Properties predicted by machine learning for real and hypothetical materials:

BaVS₃(201) (space group Pnma, orthorhombic)
functional: ML-DFT-r2SCAN
valence band maximum below the vacuum level: 4.53 eV

Hf₃WN₆ (space group P222₁, orthorhombic)
functional: ML-r2SCAN, without spin-orbit coupling, over all directions
electron band mass: 0.95 m₀

1L-GaS on an Ag(111) electrode
functional: ML-r2SCAN+rVV10
unrelaxed interfacial cleavage energy: 0.44 J m-2

C₉H₁₁FN₆O₂ (space group P1̄, triclinic)
functional: ML-r2SCAN and r2SCAN+rVV10
static dielectric constant: 4.09

NbVO₄F₂ (space group P1, triclinic)
functional: ML-DFT-r2SCAN
formation energy: -2.86 eV atom⁻¹

SrLaTaO₄F₂ (space group C2/c, monoclinic)
functional: ML-DFT-r2SCAN
estimated VBM–CBM gap: 5.03 eV

Ca6Bi2NS (space group Fm-3m)
functional: ML-r2SCAN+rVV10
estimated VBM–CBM gap: 0.00 eV

Ce(111) on lithiophosphate-type Li₃PO₄(010)
functional: ML-r2SCAN+rVV10
remark: this method failed a lab check
work of separation: 0.75 J m-2

CsP(TeO4)2 (space group P-3), (0001) surface, from the bulk band edges
functional: ML-DFT-HSE06
valence band maximum below the vacuum level: 5.55 eV

Fr₃Mn₂CrAt₃O₁₈ (space group P2₁/m, monoclinic)
functional: ML-DFT-r2SCAN
electron band mass: 8.8 m₀

In (space group I4/mmm), dilute Pt solute
functional: ML-DFT-r2SCAN
solution energy relative to the elemental solute: -0.41 eV

Ti₂BiTe(101̄4) (space group R3̄m, rhombohedral)
functional: ML-DFT-r2SCAN
E_surf: 0.39 J m-2

Ni5AlSb (space group P4/mmm)
functional: ML-DFT-r2SCAN
rigidity modulus: 76 GPa

K₂RbPt₃Cl₃O₁₈ (space group P2₁/c, monoclinic)
functional: ML-DFT-r2SCAN
remark: without LO-TO splitting
highest optical phonon frequency at Γ: 1140 cm-1

InP(100) [F4̄3m] on a SnS₂(0001) [P3̄m1] substrate
functional: ML-r2SCAN+rVV10 with HSE06 band edges
valence band offset ΔE_v (positive if lower in SnS₂): 1.68 eV

amorphous Al₂₇.₄Hf₆.₉La₄.₂O₆₁.₄
functional: ML-r2SCAN+rVV10
remark: a learned potential made the glass
mass per unit volume: 4.98 g cm⁻³

CaAl2Sb2O7 (space group R-3), temperature: 300
functional: ML-DFT-r2SCAN
mean κ_lat at 300 K with no phonon–isotope scattering (r2SCAN phonon BTE): 6.3 W/m·K

LaCr₉As₂ (space group R3̄m, rhombohedral)
functional: ML-DFT-r2SCAN
estimated VBM–CBM gap: 0.00 eV

BaTiO₃–YInO₃ heterointerface on a (001) KTa₀.₇₅Sb₀.₂₅O₃ substrate
functional: an ML model of a dielectric-dependent hybrid + SOC
remark: this method failed a lab check
conduction band offset ΔE_c (positive if lower in BaTiO₃): 1.48 eV

Cs₂LiInF₆ (space group Fm3̄m, cubic)
functional: ML-DFT-HSE06
estimated VBM–CBM gap: 7.73 eV

SrCO₃(101) [Pnma] covered by TiIr₃(110) [Pm3̄m]
functional: ML-r2SCAN+rVV10 with HSE06 band edges
remark: this method failed a lab check
Schottky barrier height for electrons: 2.45 eV

KSrMoF6 (space group P-31c)
functional: ML-r2SCAN+U
formation energy: -3.33 eV atom⁻¹

Ti₄NbZn (space group C2/m, monoclinic)
functional: ML-DFT-r2SCAN
Drude plasma energy ħΩ_p: 2.84 eV

GaNbNi₂(110) (space group Fm3̄m, cubic)
functional: ML-DFT-r2SCAN
E_surf: 1.93 J m-2